All values below are estimates from a machine-learned model of what the named method would give, not calculations or measurements. Some random noise has been added.

The entry for bixbyite Sc2O3 containing the Hf_i defect and a single Au interstitial as nearest neighbours (remark: all defects neutral) records the surrogate HSE06 defect-defect binding energy as 3.70 eV.
Result for CoSi(001) (FeSi structure) coated with Rh(111), with S impurities at 6.3e14 cm⁻² at the boundary (remark: not checked against measurements), surrogate r2SCAN level, interfacial work of separation (both surfaces relaxed, impurity retained by the one that binds it more strongly): about 0.8 J/m2.
Checked the surrogate HSE06 pairing energy (isolated neutral defects minus neutral pair, positive if bound) for the 1NN complex of substitutional N with Ta on a host lattice site in germanium and got 2.6 eV.
Estimated vacancy-dopant cluster binding energy (amount by which the neutral cluster lies below all its isolated neutral parts) for a complex of one vacancy and two Al and two As on adjoining lattice sites in germanium (surrogate HSE06): about 3.57 eV.
The surrogate r2SCAN value of the segregation energy (minimum dopant energy over interface sites minus its energy within the semiconductor) for an interstitial F atom at an interface site in the Zr2Si/Si(111) stack (remark: an idealized interface) is -2.28 eV.
Within surrogate r2SCAN, the film-substrate work of separation (including relaxation, with the impurity remaining on the surface where it is more stable) for the interface between Au(001) and ZrSiO4(101) (zircon structure) containing Zr at 0.55 monolayer coverage (remark: not checked against measurements) comes to 2.1 J/m2.
For the defect-pair binding energy for the Br_Si substitutional defect paired with As substituting for Si at nearest-neighbour distance in SiGe, ordered as zinc blende (the real alloy is random) (remark: all defects neutral), the surrogate HSE06 value is 1.01 eV.
